ML-r2SCAN with HSE06 band edges predicts that Br on O's site in BiCuW2O8 (P-1) (in the growth that favours it most) (remark: further charges may be stable) has a formation energy with Fermi level in mid gap of 2.45 eV.

ML-r2SCAN with HSE06 band edges predicts that lithium substituting for oxygen in Zr2Sn3O10 (Pmc2_1, #26) (in the growth that favours it most) (remark: further charges may be stable) has a formation energy with Fermi level in mid gap of 0.30 eV.